# Estimates from a network trained on simulations for known or invented materials (not first-principles results)

ML-DFT (r2SCAN) run on Sr2MgPt2In3 in P1 finished: bulk over shear modulus = 2.09
ML-DFT (r2SCAN) run on Fr2Hg2F7 in C2/m finished: bulk over shear modulus = 2.86